# Neural-network predictions for real and hypothetical materials (not simulated directly)

ML-r2SCAN run on Sr3Co2Ni6Au3 (space group P3m1, trigonal) finished: Poisson's ratio (μ) = 0.32
ML-r2SCAN run on MgRhSn (space group I222, orthorhombic) finished: Poisson's ratio (μ) = 0.34
ML-r2SCAN run on Mg2Pt2Al3 (space group C2/m, monoclinic) finished: Poisson's ratio (μ) = 0.27
ML-r2SCAN run on Ti3Zn2In2 (space group Cmmm, orthorhombic) finished: Poisson's ratio (μ) = 0.24